At the ML model of the study of a defect (r2SCAN, against HSE06's band edges) level, an interstitial Li atom in ordered Ga₀.₇₅Al₀.₂₅P in I-42m, No. 121 (remark: further charges may be stable) shows a defect's formation energy in mid-gap, under the growth that favours it of 0.63 eV.
According to ML-r2SCAN+rVV10 with HSE06 band edges, N on Se's site in Ba2GeTe2Se2 in P21/m (in the growth that favours it most) (remark: further charges may be stable) has a formation energy with Fermi level in mid gap of 2.99 eV.
According to an ML model of the study of a defect (r2SCAN, against HSE06's band edges), an interstitial S atom in ordered Sn₀.₂₅Ge₀.₅Si₀.₂₅ in I-42d, No. 122 (remark: further charges may be stable) has a defect's formation energy in mid-gap, under the growth that favours it of 2.61 eV.
At the ML-r2SCAN with HSE06 band edges level, Se on the S site in ordered Ge₀.₅Si₀.₅S₂ in I-4, No. 82 (in the growth that favours it most) (remark: further charges may be stable) shows a formation energy with Fermi level in mid gap of 0.14 eV.
According to ML-r2SCAN with HSE06 band edges, H on the O site in lead(II) titanate in P4mm, No. 99 (in the growth that favours it most) (remark: further charges may be stable) has a formation energy with Fermi level in mid gap of 0.76 eV.
According to ML-r2SCAN with HSE06 band edges, Al on the Sn site in HfSnSi₂O₇ in C2, No. 5 (in the growth that favours it most) (remark: further charges may be stable) has a formation energy with Fermi level in mid gap of 2.16 eV.
According to ML-r2SCAN with HSE06 band edges, an interstitial H atom in calcium dicarbide in I4/mmm, No. 139 (in the growth that favours it most) (remark: further charges may be stable) has a formation energy with Fermi level in mid gap of 0.15 eV.
According to ML-r2SCAN with HSE06 band edges, Nb on Mo's site in RbNdMo2O8 in Pbcn (in the growth that favours it most) (remark: further charges may be stable) has a formation energy with Fermi level in mid gap of 1.79 eV.